Calculated results with some random noise added

Task: estimate the approximate HSE06 result for Ge on Ga's site next to N on O's site in beta-Ga2O3 (C2/m).
Answer: binding energy for (Ge_Ga-N_O)²⁺ from Ge_Ga⁺ + N_O⁺ (positive means attraction) -0.45 eV

Q: What does approximate HSE06 give for substitutional nitrogen on the oxygen site neighboring substitutional aluminum on the zirconium site (NO–AlZr) in hafnium zirconate (Pc, No. 7) (compositionally ordered alloy)?
A: The binding energy for (Al_Zr-N_O)²⁻ from Al_Zr⁻ + N_O⁻ (positive means attraction) is -0.69 eV.

Q: What does approximate HSE06 give for substitutional lanthanum on the hafnium site neighboring substitutional aluminum on the hafnium site (LaHf–AlHf) in monoclinic hafnium dioxide (P2₁/c, No. 14)?
A: The binding energy for EF at the CBM (positive means attraction) is 0.53 eV.

Q: What does approximate HSE06 give for a hydrogen interstitial neighboring substitutional magnesium on the zirconium site (Hᵢ–Mg_Zr) in monoclinic zirconium oxide (P2₁/c, No. 14)?
A: The binding energy for (Mg_Zr-Hᵢ)³⁻ from Mg_Zr²⁻ + Hᵢ⁻ (positive means attraction) is -0.34 eV.

Q: What does approximate HSE06 give for As on Ga's site next to Si on Ga's site in zinc-blende GaAs (F-43m)?
A: The binding energy for neutral defects (positive means attraction) is 0.15 eV.

Q: What does approximate HSE06 give for a hydrogen interstitial neighboring a vacancy on the silicon sublattice (Hᵢ–V_Si) in α-quartz silicon(IV) oxide (P3₂21, No. 154) (remark: v_Si–H_i(-3) may not be converged; the host may rearrange around v_Si(-2))?
A: The binding energy for (V_Si-Hᵢ)³⁻ from V_Si²⁻ + Hᵢ⁻ (positive means attraction) is 6.04 eV.

Q: What does approximate HSE06 give for N on O's site next to interstitial H in bixbyite In2O3 (Ia-3) (remark: N_O–H_i(+6) is lower with its parts further apart; N_O–H_i(+6) may not be converged; the host may rearrange around N_O–H_i(+6); N_O(+5) may not be converged)?
A: The binding energy for (N_O-Hᵢ)⁶⁺ from N_O⁵⁺ + Hᵢ⁺ (positive means attraction) is -1.43 eV.

Q: What does approximate HSE06 give for a vacancy on the silicon sublattice neighboring substitutional chlorine on the carbon site (VSi–ClC) in 4H-carborundum (remark: v_Si can rearrange into a lower defect)?
A: The binding energy for (Cl_C-V_Si)²⁺ from Cl_C³⁺ + V_Si⁻ (positive means attraction) is 4.72 eV.

Q: What does approximate HSE06 give for a vacancy on the gallium sublattice neighboring substitutional nitrogen on the oxygen site (VGa–NO) in indium gallium zinc oxide (P2/m, No. 10) (compositionally ordered alloy) (remark: v_Ga can rearrange into a lower defect)?
A: The binding energy for EF at the CBM (positive means attraction) is -1.56 eV.

Q: What does approximate HSE06 give for substitutional zinc on the tin site neighboring substitutional niobium on the tin site (ZnSn–NbSn) in tetragonal rutile tin(IV) oxide?
A: The binding energy for (Nb_Sn-Zn_Sn)⁻ from Nb_Sn⁺ + Zn_Sn²⁻ (positive means attraction) is 1.3 eV.

Q: What does approximate HSE06 give for O on N's site next to S on N's site in wurtzite GaN (P63mc)?
A: The binding energy for (O_N-S_N)²⁺ from O_N⁺ + S_N⁺ (positive means attraction) is 0.31 eV.

Q: What does approximate HSE06 give for a vacancy on the boron sublattice neighboring substitutional beryllium on the boron site (VB–BeB) in c-boron nitride (remark: Be_B–v_B can rearrange into a lower defect)?
A: The binding energy for (Be_B-V_B)²⁻ from Be_B⁻ + V_B⁻ (positive means attraction) is -0.34 eV.

Q: What does approximate HSE06 give for a vacancy on the oxygen sublattice neighboring substitutional aluminum on the yttrium site (VO–AlY) in cubic yttrium(III) oxide?
A: The binding energy for neutral defects (positive means attraction) is 0.27 eV.

Q: What does approximate HSE06 give for substitutional phosphorus on the silicon site neighboring substitutional carbon on the nitrogen site (PSi–CN) in disilicon dinitride oxide (Cmc2₁, No. 36)?
A: The binding energy for neutral defects (positive means attraction) is 4.97 eV.

Task: estimate the approximate HSE06 result for a substitutional platinum impurity neighboring a substitutional germanium impurity (PtSi–GeSi) in elemental silicon.
Answer: binding energy for (Ge_Si-Pt_Si)⁺ from Ge_Si⁰ + Pt_Si⁺ (positive means attraction) -0.39 eV

Q: What does approximate HSE06 give for a hydrogen interstitial neighboring a hydrogen interstitial (Hᵢ–Hᵢ) in α-tin(II) oxide?
A: The binding energy for EF at midgap (positive means attraction) is 0.68 eV.

Q: What does approximate HSE06 give for P on Si's site next to a vacancy of Si in HfSiO4 (I41/amd) (remark: P_Si–v_Si(+1) can rearrange into a lower defect; P_Si–v_Si can rearrange into a lower defect; v_Si(0) can rearrange into a lower defect; v_Si can rearrange into a lower defect)?
A: The binding energy for (P_Si-V_Si)⁺ from P_Si⁺ + V_Si⁰ (positive means attraction) is -0.1 eV.

Task: estimate the approximate HSE06 result for substitutional magnesium on the aluminum site neighboring substitutional boron on the aluminum site (MgAl–BAl) in aluminium nitride.
Answer: binding energy for (B_Al-Mg_Al)⁺ from B_Al⁺ + Mg_Al⁰ (positive means attraction) 0.91 eV

Q: What does approximate HSE06 give for a vacancy of Zn next to interstitial H in wurtzite ZnO (P63mc)?
A: The binding energy for neutral defects (positive means attraction) is 3.6 eV.

Q: What does approximate HSE06 give for substitutional antimony on the germanium site neighboring substitutional antimony on the germanium site (SbGe–SbGe) in tetragonal germanium oxide?
A: The binding energy for (Sb_Ge-Sb_Ge)²⁺ from Sb_Ge⁺ + Sb_Ge⁺ (positive means attraction) is -0.35 eV.

Q: What does approximate HSE06 give for C on Al's site next to Ca on Al's site in α-Al2O3 (R-3c)?
A: The binding energy for neutral defects (positive means attraction) is 5.04 eV.

Q: What does approximate HSE06 give for Ge on C's site next to interstitial H in C (Fd-3m) (remark: Ge_C–H_i(0) is lower with its parts further apart)?
A: The binding energy for (Ge_C-Hᵢ)⁰ from Ge_C⁰ + Hᵢ⁰ (positive means attraction) is -0.09 eV.

Task: estimate the approximate HSE06 result for a substitutional silicon impurity neighboring a substitutional bismuth impurity (SiGe–BiGe) in germanium.
Answer: binding energy for (Bi_Ge-Si_Ge)⁺ from Bi_Ge⁺ + Si_Ge⁰ (positive means attraction) -0.67 eV

Q: What does approximate HSE06 give for a hydrogen interstitial neighboring substitutional tellurium on the phosphorus site (Hᵢ–Te_P) in gallium monophosphide?
A: The binding energy for (Te_P-Hᵢ)⁰ from Te_P⁺ + Hᵢ⁻ (positive means attraction) is 1.11 eV.

Task: estimate the approximate HSE06 result for a vacancy on the oxygen sublattice neighboring substitutional zirconium on the lanthanum site (VO–ZrLa) in hexagonal lanthanum(III) oxide (remark: a level of Zr_La(0) may be missing).
Answer: binding energy for neutral defects (positive means attraction) 0.26 eV

Task: estimate the approximate HSE06 result for an oxygen interstitial neighboring silicon on the nitrogen site (Oᵢ–Si_N) in beta-trisilicon tetranitride (remark: Si_N–O_i can rearrange into a lower defect; the host may rearrange around O_i(-2)).
Answer: binding energy for (Si_N-Oᵢ)³⁻ from Si_N⁻ + Oᵢ²⁻ (positive means attraction) 0.24 eV

Q: What does approximate HSE06 give for a vacancy of Ca next to a vacancy of F in CaF2 (Fm-3m)?
A: The binding energy for EF at midgap (positive means attraction) is 1.32 eV.